Learned estimates of DFT results for known or invented materials (not calculations)

crystal & space group & functional & interband ε2 (5 eV) \\
\hline
WAlB2 & Amm2 & ML-r2SCAN meta-GGA & 14.1 \\
Y$_4$RuGe$_3$ & No. 25 & ML-r2SCAN meta-GGA & 8.7 \\
Y2Ru5GaHf2 & P4/mbm & ML-r2SCAN meta-GGA & 12.3 \\
Ir4Te3Se2 & C2/m & ML-r2SCAN meta-GGA & 9.0 \\
Y$_5$CuGa$_4$ & No. 157 & ML-r2SCAN meta-GGA & 6.90 \\
SrCu3Si & Imma & ML-r2SCAN meta-GGA & 5.13 \\
Zr$_2$Ti$_2$Ni$_7$SbTe & No. 123 & ML-r2SCAN meta-GGA & 9.1 \\
PdGe$_5$Au$_2$ & No. 139 & ML-r2SCAN meta-GGA & 5.72 \\
Y$_3$Pd$_4$Sb$_4$ & No. 139 & ML-r2SCAN meta-GGA & 8.05 \\
La$_2$IrZn$_2$ & No. 12 & ML-r2SCAN meta-GGA & 6.26 \\
V$_2$BSe & No. 60 & ML-r2SCAN meta-GGA & 10.7 \\
Mg4Si3Ni6Sn & R-3 & ML-r2SCAN meta-GGA & 8.5 \\
Ag$_2$ThTe$_4$ & No. 121 & ML-r²SCAN+rVV10 & 8.7 \\
MgPd$_2$C$_5$ & No. 71 & ML-r2SCAN meta-GGA & 4.66 \\
Pd$_2$RhTe$_6$ & No. 162 & ML-r2SCAN meta-GGA & 4.44 \\
Y$_4$Pt$_3$Zn & No. 25 & ML-r2SCAN meta-GGA & 6.86 \\
Mn$_3$B$_{12}$Mo$_6$Os$_3$W$_4$ & No. 123 & ML-r2SCAN meta-GGA & 12.2 \\
SrZr$_3$Sn$_8$Pt$_4$ & No. 63 & ML-r2SCAN meta-GGA & 9.1 \\
ScMnNi$_4$ & No. 216 & ML-r2SCAN meta-GGA & 7.52 \\
VPt$_5$Br & No. 123 & ML-r2SCAN meta-GGA & 6.48 \\
V$_9$Si$_8$Mo$_{12}$As$_3$ & No. 155 & ML-r2SCAN meta-GGA & 11.4 \\
Mg$_6$RhGa$_2$ & No. 44 & ML-r2SCAN meta-GGA & 3.12 \\
Mg2Al24Ga2Ni7Pd7 & P-1 & ML-r2SCAN meta-GGA & 7.56 \\
Sr$_4$CrGa$_{12}$Ir$_3$ & No. 216 & ML-r2SCAN meta-GGA & 7.81 \\
PtPd$_2$Al & No. 63 & ML-r2SCAN meta-GGA & 5.58 \\
Zr$_3$GaC & No. 127 & ML-r2SCAN meta-GGA & 9.1 \\
Al$_3$V$_4$CdSi$_3$AsN$_2$ & No. 139 & ML-r2SCAN meta-GGA & 12.2 \\
KAg3Ru2O6 & C2/m & ML-r2SCAN meta-GGA & 4.48 \\
Mn$_2$TeSe$_3$ & No. 164 & ML-r²SCAN+rVV10 & 5.52 \\
La2Pt4Ge3Y & P-4m2 & ML-r2SCAN meta-GGA & 8.6 \\
Y2Ru3ZnCu4 & P-4m2 & ML-r2SCAN meta-GGA & 6.10 \\
Mg$_2$Pt$_4$CuGe$_3$ & No. 115 & ML-r2SCAN meta-GGA & 6.58 \\